Learned estimates of DFT results for materials that may not exist (not first-principles results)

Li4Ca2SnSe2 (P-3m1) by ML-hybrid DFT (HSE06) => predicted bandgap 0.6 eV
ordered CsLiCd3Te1.5Se2.5 (No. 40) by ML-G0W0 with spin-orbit coupling => predicted bandgap 2.4 eV